Output of a DFT surrogate (not calculations)

According to ML-r2SCAN+rVV10 with HSE06 band edges, ScAl₃N₄(010) (Cm) [wurtzite (11-20)] covered by La₂SiO₅(010) (P2₁/c), fit 2 has a band offset VBM(La₂SiO₅) − VBM(ScAl₃N₄) of -1.3 eV. At the ML model of a dielectric-dependent hybrid+SOC level, β-In₀.₅Ga₁.₅O₃/β-AlIn₀.₅Ga₀.₅O₃ on a (−201) β-Al₀.₇₅In₀.₂₅GaO₃ substrate (remark: this method failed a lab check) shows a band offset CBM(β-AlIn₀.₅Ga₀.₅O₃) − CBM(β-In₀.₅Ga₁.₅O₃) of 0.4 eV. At the ML-HSE level, N on Se's site in ScBiSe3 [P21/m] (remark: further charges may be stable) shows a charge-state transition level (-1/0) referenced to the VBM of 0.0 eV. At the ML-r²SCAN level, Sr6PdO8 [Fm-3m] shows a hole eff. mass of 2.1 mₑ.